IrGa (P4/mmm) | ML-r2SCAN | orientation-averaged linear expansion coefficient α(300 K) 11 ppm/K
Zn3Tb4Ge (Pmmm) | ML-r2SCAN | bulk modulus B0 70 GPa
Au2Cu2GaAlSr2 (P-6m2) | ML-r2SCAN | ħω_p 5.4 eV
PdBa2TeO6 (C2/m) | ML-r2SCAN | effective mass (holes) 4 m_e
Y3CaO (P63/m) | ML-r2SCAN | bulk modulus B0 45 GPa
stack with a mixed oxide of holmium (75%) and zirconium (25%) between amorphous SiO2 and amorphous HfO2 | ML-r2SCAN (remark: a learned potential made the glass; this method failed a lab check; the HfO2 is largely crystalline) | ΔVt -0.28 V
Si2OSeS2 (P-4n2) | ML-r2SCAN | formation energy from the elements -1.2 eV atom⁻¹
Ga0.5In0.5As–Zn0.5Mg0.5Se0.5Te0.5 heterointerface, coherently strained to (001)-oriented GaAs | ML-HSE06 with spin–orbit coupling (remark: this method failed a lab check) | valence band lineup (In0.5Ga0.5As measured from Zn0.5Mg0.5Se0.5Te0.5) 0.6 eV
a-Se51Ge32Sb17 | ML-r2SCAN+rVV10 (remark: a learned potential made the glass) | dens. 4.9 g/cm^3
a-As35S31Si15Ge14Se5 | ML-r2SCAN+D3 (remark: a learned potential made the glass) | ΔEf -0.2 eV atom⁻¹
PdMoZrHf(110) surface (P4mm) | ML-r2SCAN | WF 4.2 eV
a-Fe41B31P21Zr7 | ML-r2SCAN (remark: a learned potential made the glass; the modulus is about 15% above a fully relaxed glass's) | tensile modulus 183 GPa
C8H4F4N2O4(111) surface (C2/c) | ML-r2SCAN+rVV10 | surface energy σ 0.2 J m-2
KNb0.25Sb0.75O3/SrGeO3 on KNbO3(001) | an ML model of a dielectric-dependent hybrid with spin–orbit coupling (remark: this method failed a lab check) | conduction band lineup (SrGeO3 measured from KNb0.25Sb0.75O3) -0.4 eV
ZnO(0001)/ZrSi2 interface | ML-r2SCAN with HSE06 band edges (remark: this method failed a lab check) | n-SBH -0.8 eV
MgNaSb (P4/nmm) | ML-HSE06 | electronic dielectric constant 8.0
InCuSi2P4 (I-42m) | ML-HSE06+D3 (remark: without LO-TO splitting) | highest-frequency Γ mode without LO–TO splitting 513 cm⁻¹
Ti2Mo8Te (C2/m), (001) surface | ML-r2SCAN | WF 4.1 eV
RuIrTaSe6 (Pmn21) | ML-r2SCAN | electron effective mass m* 1.3 m_e
Cs3N12H12Cl (R-3m) | ML-r2SCAN (remark: without LO-TO splitting) | highest-frequency Γ mode without LO–TO splitting 3516 cm⁻¹
Au2Y5Si(100) surface (Pbam) | ML-r2SCAN+rVV10 | WF 3.0 eV
Ni4Ti2HfAs4(001) surface (Pm) | ML-r2SCAN | WF 4.4 eV
cubic LiBr(100) on a rhombohedral CaCN2(01-12) substrate | ML-r2SCAN+rVV10 with HSE06 band edges | valence band lineup (LiBr measured from CaCN2) -0.8 eV
a-Te44Ga42S9Si5 | ML-r2SCAN+D3 (remark: a learned potential made the glass) | ΔEf -0.3 eV atom⁻¹
Tb6Si3Ir4Pd2 (P6_3/mmc) | ML-r2SCAN | intrinsic resistivity at 300 K 100 μΩ cm
Sb5CP4 (C2/m) | ML-r2SCAN | bulk modulus B0 38 GPa
GaNaGe2O6 pyroxene(10-1) surface | ML-r2SCAN | ionization potential (IP) 7.5 eV
Ni2Mn2V2O9 (P-3), (2-1-13) surface | ML-r2SCAN+U | ionization potential (IP) 6.0 eV
NiEuH3 (Pm-3m) | ML-PBEsol | intrinsic resistivity at 300 K 7 μΩ cm
GeS (Pnma), Va_Ge defect | ML-DD-RSH-CAM (remark: further charges may be stable) | (−/0) thermodynamic transition level above the valence band edge 0.1 eV
Y3CuO6 (I-4) | ML-r2SCAN | bulk modulus B0 153 GPa
AlNaSi2O6 (C2/c) | ML-r2SCAN | formation energy from the elements -3.0 eV atom⁻¹